Hf2CNi [P4/mmm]
functional: ML-r2SCAN meta-GGA
650 nm reflectance: 47.2 %

FePt2Sc4 [R-3m]
functional: ML-r2SCAN meta-GGA
650 nm reflectance: 52.8 %

Y2Ni3CuGa4 [P-4m2]
functional: ML-r2SCAN meta-GGA
650 nm reflectance: 62.1 %

MoIr2Pt9W [Ama2]
functional: ML-r2SCAN meta-GGA
650 nm reflectance: 68.0 %